compound  symmetry  functional  N(E_F) [per eV per atom]
LaCoGa  P-6m2, no. 187  ML-r2SCAN  0.7